Estimates from a network trained on simulations for possibly hypothetical materials

crystal	symmetry	case	theory	remark	result
amorphous Cu52La48 oxynitride with 26% N	-	-	ML-r2SCAN	a learned potential made the glass	static dielectric constant 22
AgCl(100) (Fm-3m)/AgAlS2(101) (I-42d) stack	-	-	ML-r²SCAN+rVV10 with HSE06 band edges	-	valence band step from AgAlS2 to AgCl -0.2 eV
interface of La0.5Bi0.5InO3 with La0.5Bi0.5ScO3, pseudomorphic on SrZrO3(001)	-	-	an ML model of a dielectric-dependent hybrid + SOC	this method failed a lab check	conduction band step from La0.5Bi0.5InO3 to La0.5Bi0.5ScO3 -0.1 eV
Au1 K1 Se2	Cc	-	ML-r2SCAN	without LO-TO splitting	ω_max(Γ) 231 cm^-1
Ba1 Ca1 Ge2 Ru2	P4mm	-	ML-r2SCAN	-	predicted energy band gap 0.0 eV
As1 Cd1 Ga1 S1	R3m	single Cd ↔ Ga site swap, charge: 0	ML-r2SCAN	-	ΔE for site exchange of a nearby atom pair 0.8 eV
interface of InGaAs (In fraction 0.3125) with In0.1875Al0.8125As0.9375P0.0625, pseudomorphic on Al0.25Ga0.75P(001)	-	-	ML-HSE06 + SOC	this method failed a lab check	valence band step from In0.1875Al0.8125As0.9375P0.0625 to In0.3125Ga0.6875As 0.6 eV
GaZr/HfO2, with 7 interfacial O atoms per nm²	-	-	ML-r2SCAN	a learned potential made the glass	work per unit area to separate the interface without relaxation 3.3 J/m^2
CsBeScTe3	Cmcm	temperature: 300	ML-r²SCAN+rVV10	-	mean κ_lat at 300 K with no phonon–isotope scattering (r2SCAN phonon BTE) 1.6 W/mK
Rb2PbGe2S6	C2/c	at 300 K	ML-r2SCAN	-	lattice contribution to thermal conductivity in the isotopically pure limit 0.5 W/mK
interface of SiGe (Ge fraction 0.1875) with SiGe (Ge fraction 0.28125), pseudomorphic on Si0.5Ge0.5(001)	-	-	ML-HSE06 + SOC	this method failed a lab check	conduction band step from Si0.8125Ge0.1875 to Si0.71875Ge0.28125 0.1 eV
LaCu2 deposited on AlN(0001)	-	-	ML-r²SCAN with HSE06 band edges	this method failed a lab check	Schottky barrier Φn 2.5 eV
film of ScAlN2(110) (Pmc21) [wurtzite (10-10)] on CaO(100) (Fm-3m)	-	-	ML-r²SCAN+rVV10	this method failed a lab check	separation work 1.3 J/m^2
Cs5 Fe21 Ge6	P42/mnm	neutral missing Ge atom (VGe), Ge-rich growth conditions	ML-r2SCAN	-	E_form 2.2 eV
C2/m TaAs2(20-1) on Fm-3m MnSe(100)	-	-	ML-r²SCAN+rVV10	this method failed a lab check	separation work 0.8 J/m^2
Re(0001)–thortveitite-type Y2Si2O7(110) interface	-	-	ML-r²SCAN+rVV10	this method failed a lab check	ideal work of separation (W_sep) 1.2 J/m^2